Formula & Symmetry & Case & Method & Remark & Result \\
\hline
1L GaS/Ir(111) interface & - & - & ML-r²SCAN+rVV10 with HSE06 band edges & this method failed a lab check & φBn 0.92 eV \\
Pd3Cu(201) slab & Cmmm & - & ML-r2SCAN & - & adsorption energy E_ads of F at the r2SCAN level 0.21 eV \\
U3Rh3Bi4 & I-43d & - & ML-r2SCAN & - & enthalpy of formation -0.50 eV/atom \\
Pt3HgCd2 & P4/nmm & (001) surface & ML-r2SCAN & - & γ_surf 0.81 J/m2 \\
P63mc CdSe(10-10) on Immm Sr2PdO3(001) & - & - & ML-r²SCAN+rVV10 with HSE06 band edges & - & band offset VBM(CdSe) − VBM(Sr2PdO3) -0.08 eV \\
MnNbF7 & P312 & - & ML-r²SCAN+U & - & electron band mass 30 m0 \\
Sm3Ti5Sn4Pt3(001) slab & P21 & - & ML-r2SCAN & - & γ_surf 1.37 J/m2 \\
rhombohedral Sb2Te2Se(0001) on tetragonal Ba4As2O(001) & - & - & ML-r²SCAN+rVV10 with HSE06 band edges & - & band offset VBM(Sb2Te2Se) − VBM(Ba4As2O) -0.19 eV \\
amorphous SiO$_2$–La$_2$O$_3$–Y$_2$O$_3$ (90.7 mol% SiO$_2$, 5.5 mol% La$_2$O$_3$, 3.8 mol% Y$_2$O$_3$) & - & - & ML-r²SCAN+rVV10 & a learned potential made the glass & Young's modulus (Y) 67 GPa \\
ScWB3 & Cmcm & - & ML-r2SCAN & - & incompressibility 260 GPa \\
Si3P4 & I-42m & (111) surface, from the bulk band edges & ML-HSE06 & - & ionization potential 5.56 eV \\
Al3Ga8BN12 & P-1 & - & ML-r²SCAN+rVV10 & - & incompressibility 205 GPa \\